Estimates for ideal, clean interfaces

Q: What does estimated r2SCAN+rVV10 give for NbTe$_4$(100)/CdCl$_2$(0001) (remark: this method failed a lab check: work of separation)?
A: The work of separation is 0.2 J/m².

Task: estimate the estimated r2SCAN+rVV10 result for ScSi(001)/Ag$_3$Sn(001).
Answer: work of separation 1.6 J/m²

Task: estimate the estimated r2SCAN+rVV10 result for TaSi$_2$(10$\bar{1}$1)/Nb$_2$C(100).
Answer: work of separation 4.3 J/m²

Task: estimate the estimated r2SCAN+rVV10 result for InNbO$_4$(010)/Ag$_2$BaSnS$_4$(001).
Answer: work of separation 0.6 J/m²

Q: What does estimated r2SCAN+rVV10 give for P4/mmm NbIr(101) on I4/mcm CuAl2(110)?
A: The work of separation is 3.9 J/m².

Task: estimate the estimated r2SCAN+rVV10 result for MnPt(110)/FeB(110).
Answer: work of separation 3.5 J/m²

Task: estimate the estimated r2SCAN+rVV10 result for P63/mmc Ru(10-10) on F-43m InP(110) (remark: this method failed a lab check: work of separation).
Answer: work of separation 2.9 J/m²

Task: estimate the estimated r2SCAN+rVV10 result for Mo$_2$GaC(0001)/CuGaS$_2$(101) (remark: this method failed a lab check: work of separation).
Answer: work of separation 2.6 J/m²

Q: What does estimated r2SCAN+rVV10 give for Pt$_5$Se$_4$(001)/tetragonal YSi$_2$(001)?
A: The work of separation is 1.5 J/m².

Q: What does estimated r2SCAN+rVV10 give for ZrTe(10$\bar{1}$0)/ZrB$_{12}$(100)?
A: The work of separation is 0.9 J/m².

Q: What does estimated r2SCAN+rVV10 give for Cr$_3$C(010)/CaI$_2$(0001) (remark: this method failed a lab check: work of separation)?
A: The work of separation is 0.4 J/m².

Task: estimate the estimated r2SCAN+rVV10 result for Pd(111) in contact with ThO$_2$(111) (remark: this method failed a lab check: a work of adhesion's change between two substrates).
Answer: work of separation 1.3 J/m²